{"formula": "tin antimonide Sn5Sb6", "sg": "R-3m, no. 166", "xc": "ML-DFT (r2SCAN)", "imaginary part of the dielectric function at 633 nm": 22}
{"formula": "ordered Ba2.5Sr0.5Pb2", "sg": "P-6, no. 174", "xc": "ML-r2SCAN+rVV10", "A^U": 0.3}
{"formula": "sodium mercury tin telluride Na2HgSnTe4", "sg": "I-42m, no. 121", "xc": "ML-r2SCAN + SOC", "coefficient α of the SOC-induced valence-band spin splitting [eV Å]": 0.244}
{"formula": "intermetallic TiPt5Mn6", "sg": "Cmmm, no. 65", "xc": "ML-DFT (r2SCAN)", "Fermi-level density of states [per eV per atom]": 0.30}